Values estimated by a neural network (not calculations)

With ML-r²SCAN+rVV10 with HSE06 band edges, we obtain for Rh(001) on TeO2(100) (paratellurite structure) an n-type barrier height of 2.22 eV.
With ML-r²SCAN+rVV10 with HSE06 band edges, we obtain for Ca(111) on Al2SiO5(101) (andalusite structure) an n-type barrier height of 1.72 eV.
With ML-r²SCAN+rVV10 with HSE06 band edges, we obtain for La(001) on LaPO4(001) (monazite structure) an n-type barrier height of 1.94 eV.
Calculations on Os(0001) on Y2Si2O7(111) (thortveitite structure) with ML-r²SCAN+rVV10 with HSE06 band edges yield an n-type barrier height of 2.67 eV.
With ML-r²SCAN+rVV10 with HSE06 band edges, we obtain for a Co(0001) coating on ZnWO4(010) an n-type barrier height of 0.58 eV.
With ML-r²SCAN+rVV10 with HSE06 band edges, we obtain for an Os(0001) coating on Mg2SiO4(100) an n-type barrier height of 3.66 eV.
Calculations on a CuPd(110) coating on MgO(110) with ML-r²SCAN+rVV10 with HSE06 band edges yield an n-type barrier height of 3.47 eV.
Calculations on an In(101) coating on LiF(001) with ML-r²SCAN+rVV10 with HSE06 band edges yield an n-type barrier height of 5.87 eV.
With ML-r²SCAN+rVV10 with HSE06 band edges, we obtain for Bi(0001) on ZnAl2O4(001) (spinel structure) an n-type barrier height of 2.68 eV.
Calculations on a Cu(111) coating on MgCO3(10−14) with ML-r²SCAN+rVV10 with HSE06 band edges yield an n-type barrier height of 2.80 eV.
Calculations on Cu(111) on YTaO4(−111) (M′-fergusonite structure) with ML-r²SCAN+rVV10 with HSE06 band edges yield an n-type barrier height of 1.80 eV.
With ML-r²SCAN+rVV10 with HSE06 band edges, we obtain for a Mo(110) coating on ZnO(11−20) an n-type barrier height of -0.22 eV.